- Zr5In3Ga4Ir in P-6: ML-r2SCAN interband part of Im ε(ω) at a photon energy of 3 eV 16.7
- Tm2Ir3Si2 in C2/m: ML-r2SCAN interband part of Im ε(ω) at a photon energy of 3 eV 13.5
- Hf5Ir in P6/mmm: ML-r2SCAN interband part of Im ε(ω) at a photon energy of 3 eV 14.4
- AlSi2Mo12Pd in Pmm2: ML-r2SCAN interband part of Im ε(ω) at a photon energy of 3 eV 25.3
- AlLaGe in P4/nmm: ML-r2SCAN interband part of Im ε(ω) at a photon energy of 3 eV 15.4
- Rh3Ru3CoFe6In3 in P4mm: ML-r2SCAN interband part of Im ε(ω) at a photon energy of 3 eV 18.3
- MnFeGe2 in Pmn21: ML-r2SCAN interband part of Im ε(ω) at a photon energy of 3 eV 14.6
- BeCo5Rb3As6 in F222: ML-r2SCAN interband part of Im ε(ω) at a photon energy of 3 eV 7.42
- Zn3Fe4Ge in P4/mmm: ML-r2SCAN interband part of Im ε(ω) at a photon energy of 3 eV 12.6
- SrLa3Sn4GeRh6 in P63mc: ML-r2SCAN interband part of Im ε(ω) at a photon energy of 3 eV 11.3
- Sn4Ir6Y in P-6m2: ML-r2SCAN interband part of Im ε(ω) at a photon energy of 3 eV 13.5
- Co3Fe2V3Nb2Zr2 in Amm2: ML-r2SCAN interband part of Im ε(ω) at a photon energy of 3 eV 21.5
- ZnMnY2C in P4/mmm: ML-r2SCAN interband part of Im ε(ω) at a photon energy of 3 eV 11.0
- CoY3Ge in P21/m: ML-r2SCAN interband part of Im ε(ω) at a photon energy of 3 eV 11.9
- MgZr4Ag in P4/mmm: ML-r2SCAN interband part of Im ε(ω) at a photon energy of 3 eV 13.6
- Pt3Sc in Pm-3m: ML-r2SCAN interband part of Im ε(ω) at a photon energy of 3 eV 24.6